Surrogate-model predictions

At the surrogate r2SCAN+rVV10 level, P21/m HfS3(001) on I-42d CuBSe2(101) shows a work of separation per unit area of 0.43 J/m².
At the surrogate r2SCAN+rVV10 level, an orthorhombic Hf₃AlN(001)/body-centered cubic Li(110) junction shows a work of separation per unit area of 1.92 J/m².
According to surrogate r2SCAN+rVV10, a hexagonal ScB₂(112̄0)/orthorhombic Pd₃Te₂(010) junction has a work of separation per unit area of 2.72 J/m².
According to surrogate r2SCAN+rVV10, a monoclinic TaAs₂(101̄)/CsCl-type YAg(111) junction has a work of separation per unit area of 2.61 J/m².